| Formula | Symmetry | System | Method | Remark | Result |
|---|---|---|---|---|---|
| tetragonal Rh₄PbS₃ | I4/mmm | - | ML-r2SCAN+rVV10 | - | G 52 GPa |
| InAlN (In fraction 0.1875)/InAlN (In fraction 0.125) heterojunction on a (101̄0) GaN substrate | - | - | ML-HSE06 + SOC | this method failed a lab check | Ec(second layer) - Ec(first layer) 0.3 eV |
| orthorhombic MnSrOS | Cmc2₁ | - | ML-r2SCAN | - | orientation-averaged linear expansion coefficient α(300 K) 10 ×10⁻⁶ K⁻¹ |
| cubic HfC(100)/BrTe(101̄1) [P6₃/mmc] | - | - | ML-r2SCAN+rVV10 | this method failed a lab check | work per unit area to separate the interface into two free surfaces 0.8 J m⁻² |
| In₀.₀₆₂₅Al₀.₈₁₂₅Ga₀.₁₂₅As/AlGaAs (Al fraction 0.875) heterojunction on a (001) GaAs substrate | - | - | ML-HSE06 + SOC | this method failed a lab check | Ev(first layer) - Ev(second layer) 0.1 eV |
| orthorhombic Ag₂BaSnS₄(010)/cubic Ge(100), coincidence cell 2 | - | - | ML-r2SCAN+rVV10 | this method failed a lab check | work per unit area to separate the interface into two free surfaces 1.0 J m⁻² |
| cubic GeSe₂O₆ | Pa3̄ | Mn at the Ge position, optimal growth conditions for forming the defect | ML-r2SCAN with HSE06 band edges | further charges may be stable | defect formation energy at mid-gap 0.1 eV |
| PdZn/β-Ga₂O₃(100) stack | - | - | ML-r2SCAN | - | interface energy 1.5 J m⁻² |